Estimates, from a fitted model

# ML-estimated energy gap [eV]; ML-estimated polycrystalline bulk modulus [GPa]; ML-estimated enthalpy of formation from the elements [eV atom⁻¹]
Sr$_{2}$LaNbO$_{6}$ = 4.0 125 -3.3
BaSn$_{2}$S$_{4.85}$O$_{0.15}$ = 2.4 35.0 -1.1
C$_{0.0003}$GaN$_{0.9997}$ = 3.4 207 -0.75
Li$_{3}$AlBN$_{3}$ = 4.4 80 -1.1
La₃MnAlSe₇ = 1.9 53 -1.8
K$_{3}$Mg$_{3}$Sb$_{2}$F$_{12}$ = 4.5 46.3 -3.0
CsSn0.2I3Pb0.8 (Pnma) = 1.5 12.8 -1.1
Sc0.97In0.03CuCa0.03O2 = 3.9 146 -2.6
SrP$_{2}$H$_{12}$CCl$_{2}$S$_{11}$ = 3.4 14.8 -0.46
LaYbV2O8 = 3.4 121 -3.2
FeO$_{6}$RhSc$_{2}$ = 1.6 188 -2.6
Ba5Al4O4S7 = 4.2 53 -2.5
Zn4Sb3S8Cl = 2.1 34.7 -0.67
GePt$_{2}$O$_{6}$ = 2.0 266 -1.0
CsLiIrS$_{3}$ = 1.3 30.7 -1.0
Rb2NaVBr6 = 2.1 16.8 -1.7
monoclinic PtNb$_{2}$O$_{4}$Se$_{1.98}$S$_{0.02}$ (C2/m, #12) = 0.9 86 -1.7
CsLiCl$_{2}$ = 8.2 19.3 -2.2
Mo$_{0.92}$Sb$_{0.08}$S$_{2}$ = 1.7 53 -0.9
Sr$_{2.8}$Ba$_{0.2}$N$_{0.92}$O$_{0.06}$Sb = 1.2 49.1 -1.1
Na$_{2}$CaV$_{3.92}$Cr$_{0.08}$O$_{12}$ = 2.7 49.0 -2.5
KLu0.05Sc0.95Te2O6 = 4.0 37.6 -2.0
hexagonal In$_{0.1}$Y$_{0.9}$N (P6$_{3}$mc, #186) = 2.2 153 -1.7
Ba$_{3}$Mo$_{2}$O$_{9}$ = 3.4 66 -2.8